According to ML-r2SCAN, triclinic TlBi$_4$Mg$_3$W$_8$O$_{32}$(1 0 0) surface (P$\bar{1}$) has a γ$_{surf}$ of 0.5 J/m^2.

At the ML-r2SCAN level, PtPb4 on ZnSe(110) shows an interface energy per unit area of 0.5 J/m^2.

According to ML-r2SCAN, the GaSb(001)/ErBi interface has an interface energy per unit area of 0.2 J/m^2.

At the ML-r2SCAN level, orthorhombic Hf$_2$Ta$_6$MgSn$_3$(1 2 0) surface (Cccm) shows a workfunction of 3.9 eV.

According to ML-r2SCAN+rVV10, monolayer WSe$_2$ contacted by TaN(110) has a rigid work of separation of 1.2 J/m^2.

At the ML-r2SCAN+rVV10 with HSE06 band edges level, SiB$_3$(100) on SnSe(100) (Pnma) shows a valence band offset of SiB$_3$ with respect to SnSe of -0.5 eV.

According to ML-HSE06, orthorhombic NiCoSe$_6$ (Pna2$_1$) has an estimated bandgap of 0.0 eV.

According to ML-r2SCAN, AlCr on a HfO$_2$ substrate (remark: a learned potential made the glass; this method failed a lab check) has a WF_eff of 3.5 eV.

At the ML-r2SCAN level, cubic MgAs (Pm$\bar{3}$m) shows a formation energy per atom of -0.3 eV atom⁻¹.

According to ML-r2SCAN with HSE06's shift, amorphous silicon aluminum boron oxynitride (Si$_{0.56}$Al$_{0.26}$B$_{0.18}$O$_{0.965}$N$_{0.543}$) (remark: a learned potential made the glass; this method failed a lab check) has an estimated Tauc band gap of 5.4 eV.

At the ML-r2SCAN+rVV10 with HSE06 band edges level, Cu$_2$MgSiS$_4$(010) on CaCrO$_4$(100) shows a valence band offset of Cu$_2$MgSiS$_4$ with respect to CaCrO$_4$ of 2.6 eV.

At the ML-HSE06+SOC level, the In$_{0.875}$Al$_{0.125}$As$_{0.0625}$P$_{0.9375}$–Al$_{0.375}$In$_{0.625}$As heterointerface, strained to GaSb (001) (remark: this method failed a lab check) shows a conduction band offset of In$_{0.625}$Al$_{0.375}$As with respect to In$_{0.875}$Al$_{0.125}$As$_{0.0625}$P$_{0.9375}$ of -0.1 eV.